Surrogate-model predictions

| Crystal | Method | Remark | Work of separation W_sep [J/m²] |
|---|---|---|---|
| Be(0001) on LiYF4(101) (scheelite structure) | ML-estimated r2SCAN+rVV10 | this method failed a lab check: a work of adhesion's change between two substrates | 0.5 |
| Cc Cu2SiSe3(010) on Fm-3m Mg2Ge(110) | ML-estimated r2SCAN+rVV10 | - | 1 |